Compound & Space group & Case & Theory & Result \\
\hline
Tl$_{2}$SeS & Fmmm & at 300 kelvin & ML-r²SCAN & phonon thermal conductivity 0.6 W/(m·K) \\
PdCu5Zn6 & P-3m1 & - & ML-r²SCAN & interband imaginary permittivity ε″ at 1.25 eV 3.5 \\
BeNb2Hg3O9 & R-3 & - & ML-r²SCAN & Frohlich coupling strength for holes 4 \\
CsTcBr$_{6}$ & R3m & - & ML-r2SCAN+U+rVV10 & density ρ 4.5 g/cm3 \\
Ca$_{2}$Pd$_{6}$BAs & Pmmm & - & ML-r²SCAN & smallest principal plasma frequency 2.7 eV \\
Ba$_{2}$ScCeO$_{6}$ & Pmn2$_{1}$ & - & ML-r2SCAN shifted to the HSE06 gap & V-number 19 \\
In$_{2}$Se$_{5}$ & I4/m & - & ML-r2SCAN+rVV10 shifted to the HSE06 gap & direct optical absorption onset E$_{onset}$ at 1 μm⁻¹ 2.2 eV \\
BaTi$_{2}$O$_{5}$(010) slab & Pnma & from the bulk band edges & ML-r²SCAN & electron affinity χ 2.4 eV \\